| Compound | Space group | Method | Result |
|---|---|---|---|
| TmAgS2 | Pm | ML-r²SCAN | normal-incidence reflectance below the band gap 0.198 |
| Sn2Se | P63/mmc | ML-r²SCAN | ΘD 172 K |